formula	theory	remark	density [g/cm³]
non-crystalline Zr52B31Co17	ML-DFT (r2SCAN)	a learned potential made the glass	6.56
glassy 47.2Ta2O5-41.5Nb2O5-11.3ZrO2 (mol%)	ML-r²SCAN+rVV10	a learned potential made the glass	5.85
glassy 73.6SiO2-9.9P2O5-16.5ZrO2 (mol%)	ML-r²SCAN+rVV10	a learned potential made the glass	2.64
glassy N64B30Cr6	ML-DFT (r2SCAN)	a learned potential made the glass	3.20
non-crystalline Cu77Si10Al13	ML-DFT (r2SCAN)	a learned potential made the glass	7.48
amorphous Al84Sc16 oxynitride with 50% N	ML-r²SCAN+rVV10	a learned potential made the glass	3.19
non-crystalline Fe72B23Ge5	ML-DFT (r2SCAN)	a learned potential made the glass	7.33
glassy 78SiO2-22TiO2 (mol%)	ML-r²SCAN+rVV10	a learned potential made the glass	2.42
non-crystalline Co61Ta17B14Ga8	ML-DFT (r2SCAN)	a learned potential made the glass	10.76
non-crystalline Co78Li9Mo13	ML-DFT (r2SCAN)	a learned potential made the glass	8.39
glassy Ge21Sb11S61Se7	ML-r²SCAN+rVV10	a learned potential made the glass	3.15
glassy 66Ta2O5-30P2O5-4Al2O3 (mol%)	ML-r²SCAN+rVV10	a learned potential made the glass	5.74
amorphous As37Ge21Se25Te17	ML-r²SCAN+rVV10	a learned potential made the glass	4.80
glassy As17Ge31Se47S5	ML-r²SCAN+rVV10	a learned potential made the glass	4.38
non-crystalline Co82B10Cr8	ML-DFT (r2SCAN)	a learned potential made the glass	8.44
amorphous Sc36Hf35Mg29 oxide	ML-r²SCAN+rVV10	a learned potential made the glass	6.04
amorphous Nb49Hf45In6 oxide	ML-r²SCAN+rVV10	a learned potential made the glass	6.54
amorphous La79Na13Ga8 oxide	ML-r²SCAN+rVV10	a learned potential made the glass	5.87
glassy Sb22S50Se28	ML-r²SCAN+rVV10	a learned potential made the glass	3.82
glassy Ge65Se35	ML-r²SCAN+rVV10	a learned potential made the glass	4.92
glassy Si0.84W0.11Ba0.05O0.217N1.229	ML-r²SCAN+rVV10	a learned potential made the glass	3.96
glassy 50.5TiO2-41.9SiO2-7.5Al2O3 (mol%)	ML-r²SCAN+rVV10	a learned potential made the glass	2.99
glassy Si0.81Ca0.19O0.557N0.835	ML-r²SCAN+rVV10	a learned potential made the glass	2.86
glassy Ga22Te78	ML-r²SCAN+rVV10	a learned potential made the glass	5.48
amorphous Ta32Zr29Hf24Ti15 oxide	ML-r²SCAN+rVV10	a learned potential made the glass	7.05
glassy Ge19Te56S25	ML-r²SCAN+rVV10	a learned potential made the glass	4.70
glassy As23Se56S21	ML-r²SCAN+rVV10	a learned potential made the glass	3.88
non-crystalline Zr68W32	ML-DFT (r2SCAN)	a learned potential made the glass	9.64
glassy 56.2Ta2O5-29.7BaO-14.1HfO2 (mol%)	ML-r²SCAN+rVV10	a learned potential made the glass	7.40
amorphous In74B26 oxynitride with 38% N	ML-r²SCAN+rVV10	a learned potential made the glass	6.03
glassy Hf0.92Sc0.08O1.817N0.096	ML-r²SCAN+rVV10	a learned potential made the glass	9.24
glassy Ga39Te48Se13	ML-r²SCAN+rVV10	a learned potential made the glass	5.23